At the ML-r²SCAN level, Rh4PdAl5 (P4/mmm) shows an estimated band gap of 0.0 eV.

At the ML-vdW-DF3-opt2 level, CsIrAs (P4/nmm) shows an estimated band gap of 0.0 eV.

According to ML-r²SCAN, Na5(SnF4)2F4 (P-1) has an estimated band gap of 1.8 eV.

According to ML-r²SCAN, Ca2ScSi2 (Immm) has an estimated band gap of 0.0 eV.

At the ML-r²SCAN level, CaAlZnFe4Au15 (I4mm) shows an estimated band gap of 0.0 eV.

According to ML-r²SCAN, Mg3Ti2TaN6 (C2/m) has an estimated band gap of 0.0 eV.

At the ML-r²SCAN level, Ag2In8As7Te3 (P1) shows an estimated band gap of 0.0 eV.

At the ML-r²SCAN level, BaTa2As2 (I4/mmm) shows an estimated band gap of 0.0 eV.

At the ML-r²SCAN level, Mn4CuZnN2 (Amm2) shows an estimated band gap of 0.0 eV.

At the ML-LDA level, TlCr3BiSe6 (Amm2) shows an estimated band gap of 0.0 eV.

At the ML-r²SCAN level, Ca3SbO5 (C2/m) shows an estimated band gap of 1.5 eV.

At the ML-r²SCAN level, CaMn4Al4Ge3C6 (I4/mmm) shows an estimated band gap of 0.0 eV.